Surrogate-model predictions

an orthorhombic MgSiN2(010)/rhombohedral CaCO3(10-14) stack was studied in ML-r2SCAN+rVV10, where its work of separation per unit area equals 1.08 J/m2.
a tetragonal InGaAs2(100) [zincblende (110)]/tetragonal CuGaS2(101) stack was studied in ML-r2SCAN+rVV10, where its work of separation per unit area equals 0.77 J/m2.
Within ML-r2SCAN+rVV10, a cubic CsPbF3(100)/orthorhombic BaCl2(100) stack is found to have a work of separation per unit area of 0.21 J/m2.
Within ML-r2SCAN+rVV10, a rhombohedral ZnSnF6(01-12)/tetragonal RbAgO(110) stack is found to have a work of separation per unit area of 0.56 J/m2.
Within ML-r2SCAN+rVV10, Tl(0001) on TaB(111) (CrB structure) (remark: this method has passed no lab check, and failed one on pairs that react) is found to have an interface separation energy of 1.69 J/m2.
a monoclinic TiO(001)/monoclinic HfS3(001) stack was studied in ML-r2SCAN+rVV10 (remark: this method failed a lab check: work of separation), where its work of separation per unit area equals 1.98 J/m2.
P63/mmc Ti3SiC2(10-12) on Fm-3m NbN(100) was studied in ML-r2SCAN+rVV10, where its work of separation per unit area equals 2.81 J/m2.
Within ML-r2SCAN+rVV10, an orthorhombic ZnAs(100)/zinc-blende BN(110) stack is found to have a work of separation per unit area of 0.48 J/m2.
Within ML-r2SCAN+rVV10, Fddd TiGe2(111) on P4/nmm LaCuOS(001) (remark: this method failed a lab check: work of separation) is found to have a work of separation per unit area of 1.69 J/m2.
a hexagonal AuSn(10-10)/fcc Cu(111) stack was studied in ML-r2SCAN+rVV10, where its work of separation per unit area equals 2.03 J/m2.
Within ML-r2SCAN+rVV10, R-3c Ga2O3(0001) on Fm-3m SrCl2(111) is found to have a work of separation per unit area of 0.85 J/m2.
the interface between Ta(110) and Sr-terminated SrMoO3(001) was studied in ML-r2SCAN+rVV10 (remark: this method has passed no lab check, and failed one on pairs that react), where its interface separation energy equals 1.74 J/m2.